Estimated by a model fitted to DFT

- β-Ga2O3, Re_Ga-Ga_i complex: ML-estimated HSE06 (remark: shallow levels aren't counted) transition level above valence band (+4/+3) 1.98 eV
- wurtzite GaN, one C atom in place of a host Ga atom directly beside Ca occupying one Ga site: surrogate HSE06 (remark: shallow levels aren't counted) +1/0 charge-state transition energy above the VBM 0.83 eV
- monoclinic ZrO2, Ti at a site normally held by Zr paired with Ga at a site normally held by O at nearest-neighbour distance: estimated HSE06 (remark: shallow levels aren't counted) -1/-2 thermodynamic level (from VBM) 4.1 eV
- hafnon, HfSiO4, substitutional nitrogen on the oxygen sublattice paired with interstitial potassium: ML-predicted HSE06 (remark: shallow levels aren't counted) 0/-2 charge-state transition energy above the VBM 6.55 eV
- cubic Sc2O3 in Ia-3, In at a Sc site beside Cd replacing a Sc atom: estimated HSE06 (remark: shallow levels aren't counted) thermodynamic 0/-1 level above the valence band 1.03 eV
- rutile SnO2 in P42/mnm, In on Sn's site next to interstitial vanadium (V, which isn't a vacancy): ML-estimated HSE06 (remark: shallow levels aren't counted) (+/0) thermodynamic transition level above the valence band edge 2.79 eV
- α-quartz SiO2, complex of O substituting for Si and a missing Si atom: estimated HSE06 (remark: shallow levels aren't counted) position of the 0/-1 level above the VBM 3.65 eV
- In0.5Ga0.5As, with In and Ga in alternate (001) planes (the real alloy is mostly random), C on In's site next to F on As's site: ML-estimated HSE06 (remark: shallow levels aren't counted) E(+2/+1) − E_VBM 0.23 eV